We used a machine-learned model to estimate what the named method would give for every value below; these are not calculations or measurements. Some random noise has been added.

With exchange and correlation described by surrogate HSE06, the neutral-pair binding energy (positive when the pair is more stable than its separate neutral parts) for an added Ru atom on top of the layer and a single Se atom replacing Mo side by side in monolayer MoTe2 is about 2.22 eV.
For substitutional Ti on the Ga site and a single Ti interstitial on neighbouring sites in zinc-blende GaSb, surrogate HSE06 gives the binding energy (separated minus paired, all defects neutral) as 1.44 eV.
With exchange and correlation described by surrogate HSE06, the pair dissociation energy (energy needed to split the neutral pair into isolated neutral defects) for the nearest-neighbour configuration of Mn on the Mo sublattice and one As atom in place of a host S atom in bulk 2H-MoS2 is 0.8 eV.
The surrogate HSE06 value of the defect-pair binding energy (all species neutral, positive for attraction) for the 1NN complex of a single Ag interstitial with an interstitial Cr atom in HfO2 (P21/c) is 0.39 eV.
For a pair of adjacent defects in quartz-type GeO2 comprising a vacancy left by a missing O atom and the Pt-on-Ge substitution, we find the surrogate HSE06 binding energy (drop in energy from two distant neutral defects to one neutral pair) to be 3.6 eV.
The surrogate HSE06 functional places the pair stabilization energy (energy saved by combining two neutral defects into a neutral complex) for the nearest-neighbour configuration of Ga on the Ge sublattice and substitutional Si on the O site in rutile GeO2 at about 1.1 eV.
[surrogate HSE06] The defect-pair binding energy (all species neutral, positive for attraction) for a defect pair in monolayer WS2 with the Mn adatom next to the W monovacancy is 6.1 eV.
What does surrogate HSE06 give for the binding energy (drop in energy from two distant neutral defects to one neutral pair) of one Cu atom in place of a host Hf atom and an interstitial Ni atom in adjacent positions in the monoclinic HfO2 lattice? 5.3 eV.
In this work, the pairing energy (isolated neutral defects minus neutral pair, positive if bound) for Te occupying one C site and the Zr_i defect in adjacent positions in the SiC (F-43m) lattice at the surrogate HSE06 level is -0.70 eV.
The value we adopt for the surrogate HSE06 binding energy of Cl at a site normally held by P and La at a site normally held by Ga on neighbouring sites in zinc-blende GaP (remark: all defects neutral) is 1.13 eV.
System: the nearest-neighbour configuration of the In_La substitutional defect and As at a site normally held by O in hexagonal La2O3; functional: surrogate HSE06; defect binding energy (pair and separate parts all uncharged, positive means bound): about 0.65 eV.
Property: binding energy (cost of moving the two defects far apart, all species neutral); system: the Ru interstitial and substitutional Bi on the Sn site side by side in rutile SnO2; surrogate HSE06 value: about 1.30 eV.
For rutile SnO2 with the Ti_i defect sitting right next to H substituting for O, the surrogate HSE06 association energy (energy released on pairing, with all species neutral) is 1.0 eV.
At the surrogate HSE06 level, the neutral binding energy (referenced to the two isolated neutral defects, positive if pairing is favoured) for a vacant Si site with a single Co atom replacing Hf as its nearest neighbour in HfSiO4 is 0.15 eV.
Note that the surrogate HSE06 pair binding energy for a pair of adjacent defects in HfZrO4 (Pc) comprising Cd on the Zr sublattice and a single Fe interstitial (remark: all defects neutral) is about 5.36 eV.
The surrogate HSE06 result for the pair stabilization energy (energy saved by combining two neutral defects into a neutral complex) of a single Sb atom replacing O immediately neighbouring Br at a site normally held by O in rutile SnO2 is 0.6 eV.
Estimated pair binding energy for a pair of adjacent defects in rutile TiO2 comprising one Ca atom in place of a host Ti atom and an extra Sc atom between lattice sites (remark: all defects neutral) (surrogate HSE06): about 4.3 eV.
